Estimated by a model fitted to DFT

| Formula | Functional | Remark | Work of separation [J/m²] |
|---|---|---|---|
| Os(10-10) grown on Hf2S(10-12) | ML-estimated r2SCAN+rVV10 | - | 4.8 |
| TaSi2(10-11) grown on BaSi2O5(100) | ML-estimated r2SCAN+rVV10 | this method failed a lab check: work of separation | 0.63 |
| Zn(0001) grown on BaAg2(011) | ML-estimated r2SCAN+rVV10 | - | 1.25 |
| NdZn(110) grown on RbHoSe2(10-14) | ML-estimated r2SCAN+rVV10 | this method failed a lab check: work of separation | 1.1 |